ML-r2SCAN gives Hf$_2$Ge$_3$As(001) surface (space group P2$_1$/m, monoclinic) an adsorption energy of S by r2SCAN of -1.15 eV.

an ML model of the study of adsorption in HSE06+D4 (starting from r2SCAN's structures) predicts that V$_2$WCr(110) surface (space group Fm$\bar{3}$m, cubic) has an adsorption energy of CO by HSE06+D4 of -2.85 eV.

ML-RPBE gives Pd$_5$RhTe(001) surface (space group P4/mmm, tetragonal) an adsorption energy of C by RPBE of 1.96 eV.

ML-RPBE predicts that Ce$_3$TaNb$_2$B$_4$Ir$_8$(11$\bar{2}$0) surface (space group R3m, rhombohedral) has an adsorption energy of N by RPBE of -1.69 eV.

ML-BEEF-vdW, on RPBE's structures gives S(0001) surface (space group P3$_1$21, trigonal) an adsorption energy of H by BEEF-vdW of 0.70 eV.

ML-RPBE predicts that Sc$_4$Mg$_3$Au(212) surface (space group P4/mmm, tetragonal) has an adsorption energy of H by RPBE of -0.89 eV.

an ML model of the study of adsorption in HSE06+D4 (starting from r2SCAN's structures) predicts that the (001) surface of Ba4Pd2SnO8 (space group I-4m2) has an adsorption energy of COOH by HSE06+D4 of -0.71 eV.

ML-r2SCAN predicts that RuOF$_2$(100) surface (space group P2$_1$/c, monoclinic) has an adsorption energy of NH3 by r2SCAN of -1.20 eV.

ML-RPBE gives ScZr$_3$C$_4$(100) surface (space group Pm$\bar{3}$m, cubic) an adsorption energy of N by RPBE of -0.91 eV.

ML-RPBE gives the (100) surface of Sc5Sn2S2 (space group Cmce) an adsorption energy of N by RPBE of -1.54 eV.

ML-RPBE gives the (111) surface of YPd2In (space group Fm-3m) an adsorption energy of H by RPBE of -0.22 eV.

ML-r2SCAN predicts that Y$_2$Ge$_2$O$_7$(10$\bar{1}$) surface (space group C2/m, monoclinic) has an adsorption energy of F by r2SCAN of 1.10 eV.